{"compound": "Na2ScCrS4", "space_group": "P2/m", "system": "at 300 K", "method": "ML-r2SCAN+rVV10", "isotopically pure κph [W m-1 K-1]": 5.8}
{"compound": "orthorhombic ordered Sb2Te1.5S1.5", "space_group": "Pmc21, #26", "system": "Li interstitial defect", "method": "an ML model of the study of a defect (r2SCAN+rVV10, against HSE06's band edges)", "remark": "further charges may be stable", "defect formation enthalpy at mid-gap EF under the growth conditions most favourable to the defect [eV]": 0.38}
{"compound": "tetragonal Ca2Au5Ge2", "space_group": "P4/mmm, #123", "method": "ML-r²SCAN", "formation enthalpy [eV per atom]": -0.51}
{"compound": "MgS1−xSex (x = 0.0625)/InAs1−xPx (x = 0.8125) heterojunction, strained to GaP (001)", "method": "ML-HSE06+SOC", "remark": "this method failed a lab check", "valence-band edge of MgS0.9375Se0.0625 above that of InAs0.1875P0.8125 [eV]": -2.22}
{"compound": "AgAuF4(110) on a K2PdCl6(111) substrate", "method": "ML-r2SCAN+rVV10", "remark": "this method failed a lab check", "work of separation [J/m2]": 0.40}
{"compound": "amorphous silicon-tellurium (7 at.% Si and 93 at.% Te)", "method": "ML-r2SCAN+rVV10", "remark": "a learned potential made the glass", "mass density (ρ) [g/cm³]": 5.48}
{"compound": "hexagonal AlF3", "space_group": "P6/mmm, #191", "system": "(21-30)-oriented surface, from the bulk band edges", "method": "ML-HSE06", "VBM depth below vacuum [eV]": 12.06}
{"compound": "rhombohedral Bi", "space_group": "R-3m, #166", "system": "aluminum dissolved at low concentration", "method": "ML-r2SCAN+rVV10", "solution energy E_sol (elemental solute reference) [eV]": 0.83}
{"compound": "triclinic Eu4Sb3O12", "space_group": "P-1, #2", "method": "ML-r²SCAN", "formation enthalpy [eV per atom]": -2.49}
{"compound": "monoclinic ordered NaScSe0.5S1.5", "space_group": "P21, #4", "method": "ML-PBEsol", "static dielectric constant ε0": 17.5}
{"compound": "orthorhombic RbBeNbO4", "space_group": "Pna21, #33", "system": "neutral vacancy on the O sublattice, oxygen-rich environment", "method": "ML-r²SCAN", "ΔEf [eV]": 6.00}
{"compound": "Pt(111) in contact with C(001) (diamond type)", "method": "ML-r2SCAN+rVV10 with HSE06 band edges", "barrier height ΦBn [eV]": 4.47}
{"compound": "SrRhO3", "space_group": "Pnma", "system": "(212) surface", "method": "an ML model of the study of adsorption in HSE06+D4 (starting from r2SCAN's structures)", "OH adsorption energy (HSE06+D4) [eV]": 0.34}
{"compound": "a-B27.3Zr7.1Zn5.1O60.4", "method": "ML-r2SCAN+rVV10", "remark": "a learned potential made the glass", "Young's modulus E [GPa]": 64}
{"compound": "orthorhombic ScZrMoO6", "space_group": "Cmc21, #36", "method": "ML-HSE06", "predicted band gap Eg [eV]": 1.82}
{"compound": "monoclinic Mg5HgBr12", "space_group": "C2/m, #12", "method": "ML-r²SCAN", "r2SCAN high-frequency relative permittivity": 3.39}
{"compound": "HfCoVSi2", "space_group": "I-4m2", "method": "ML-r²SCAN", "shear modulus [GPa]": 100}
{"compound": "orthorhombic Ta2Co2GaSb", "space_group": "Fmmm, #69", "system": "vacancy on the Co sublattice", "method": "ML-HSE06", "remark": "further charges may be stable", "charge-state transition level (0/-1) referenced to the VBM [eV]": 0.99}
{"compound": "monoclinic ordered KGaSe1.5S0.5", "space_group": "C2, #5", "system": "vacancy on the K sublattice, growth conditions most conducive to defect formation", "method": "ML-r2SCAN+rVV10 with HSE06 band edges", "remark": "further charges may be stable", "formation energy for EF in the middle of the band gap [eV]": 0.05}
{"compound": "crystalline NiW/a-ZrO2", "method": "ML-r²SCAN", "remark": "a learned potential made the glass; this method failed a lab check", "metal gate effective work function [eV]": 4.06}
{"compound": "rhombohedral Ca2SiS4", "space_group": "R3m, #160", "method": "ML-r2SCAN+rVV10", "remark": "without LO-TO splitting", "highest phonon wavenumber at q = 0 (without LO–TO splitting) [cm-1]": 552}
{"compound": "monoclinic YHfF7", "space_group": "P21, #4", "method": "ML-HSE06", "electronic contribution to the dielectric constant": 2.10}
{"compound": "K(110) in contact with SiO2(110) (rutile type)", "method": "ML-r2SCAN+rVV10", "remark": "this method failed a lab check", "work of separation [J/m2]": 0.99}
{"compound": "rhombohedral Cu3Co3Se8", "space_group": "R-3m, #166", "method": "ML-PBEsol+SOC", "resistivity ρ at 300 K [μΩ-cm]": 84}